Surrogate-model predictions

When monoclinic Y₂Si₂O₇(010) covered by fcc Ni(100) is calculated with estimated r2SCAN+rVV10 (remark: this method failed a lab check: work of separation), the interface separation energy is 0.9 J/m2. When tetragonal CuGaTe₂(110) covered by cubic FeCo(110) is calculated with estimated r2SCAN+rVV10 (remark: this method failed a lab check: work of separation), the interface separation energy is 1.9 J/m2. We ran estimated r2SCAN+rVV10 on orthorhombic ScGe₂(001) covered by tetragonal Pd₄Se(100) and found that its interface separation energy is 3.6 J/m2. We ran estimated r2SCAN+rVV10 on β′-TaRu(110) covered by orthorhombic AuSn₄(010) and found that its interface separation energy is 2.7 J/m2. When fcc Ag(100) covered by cubic Nb₃Ge(110) is calculated with estimated r2SCAN+rVV10, the interface separation energy is 2.7 J/m2. We ran estimated r2SCAN+rVV10 on hexagonal LiPd(101̄1) covered by bcc Na(110) and found that its interface separation energy is 1 J/m2. We ran estimated r2SCAN+rVV10 on CsCl-type SmRh(110) covered by delafossite PtCoO₂(011̄2) and found that its interface separation energy is 3.1 J/m2. When fcc Al(100) covered by orthorhombic SrSn(010) is calculated with estimated r2SCAN+rVV10, the interface separation energy is 1 J/m2. When cubic BaZrO₃(100) covered by orthorhombic Pb₂OClF(010) is calculated with estimated r2SCAN+rVV10, the interface separation energy is 0.5 J/m2. We ran estimated r2SCAN+rVV10 on rhombohedral KDyS₂(101̄4) covered by cubic BaSnO₃(100) and found that its interface separation energy is 1.8 J/m2. When anti-Ruddlesden-Popper Ca₄P₂O(001) covered by rhombohedral Ni₃Se₂(011̄2) is calculated with estimated r2SCAN+rVV10 (remark: this method failed a lab check: work of separation), the interface separation energy is 0.7 J/m2. We ran estimated r2SCAN+rVV10 on Im-3m W(110) on P21/c Ca3WO6(010) (remark: this method failed a lab check: work of separation) and found that its interface separation energy is 2.3 J/m2.